Estimates for ideal, clean interfaces

With estimated r2SCAN+rVV10, we obtain for Rh (111) deposited on Al-terminated LiAlO2 (101) (γ-LiAlO2 structure) (remark: this method failed a lab check: a work of adhesion's change between two substrates) a work of interfacial separation per unit area of 1.56 J m-2.
Calculations on the Mo (100)/In4Sn3O12 (01-1) interface with estimated r2SCAN+rVV10 (remark: this method failed a lab check: work of separation) yield an interface separation energy of 3.16 J m-2.
Calculations on Pm-3m YAg(100) on Pnma SrNbO3(101) with estimated r2SCAN+rVV10 yield an interface separation energy of 2.25 J m-2.
Calculations on the NbB (010)/Cu3AsS4 (110) interface with estimated r2SCAN+rVV10 (remark: this method failed a lab check: work of separation) yield an interface separation energy of 3.08 J m-2.